Estimates, from a fitted model

# ML-estimated Debye temperature [kelvins]; ML-estimated formation enthalpy [eV/atom]; ML-estimated atomic volume [Å³]; ML-estimated melting point [K]; ML-estimated modulus of compression [gigapascals]
V2S2O3 329 -1.8 15.5 927 35.8
Pr0.98Sb0.81Te1.0285O0.1815 220 -1.5 29 1706 62
RbCuHfTe3 153 -0.9 30 1261 28.7
La15Ir2Se15 225 -2.0 28 2027 71
AuPt2P2 229 -0.41 16.0 1312 174
KCo2P2 342 -0.61 17.5 1341 60
MnNbTb4 186 -0.06 26 1168 57
TaGeRh (P-62m) 333 -0.59 15.2 1904 216
Al3Ir 389 -0.70 15.2 1780 150
Nb6SbW6 323 -0.11 17.1 2392 235
BAsW 496 -0.25 12.5 2134 244
RbZnAs 237 -0.54 28 1172 34.8
LaCu3 (Pm-3m) 225 -0.13 18.3 1115 71
CoSnGd 275 -0.56 21 1548 91
Ca3.35Pr0.66Bi2.7Sb0.3 (I-43d) 197 -1.0 32 1674 41.5
BaV21Sn6 357 -0.19 16.0 1654 136
RbPrC2O6 336 -2.4 13.9 1245 54
PtCu2Si 287 -0.32 12.7 1211 176
SrCuSi3 (I4mm) 450 -0.31 18.3 1261 82
DySAl (P63/mmc) 349 -1.5 20 1823 86
V0.53Ru1.47 460 -0.10 13.6 2036 265
BaTiSi 246 -0.51 27 1570 35.6
NiRuVGe 289 -0.34 12.8 1601 204
FeRu2C4 555 0.15 9.5 1639 267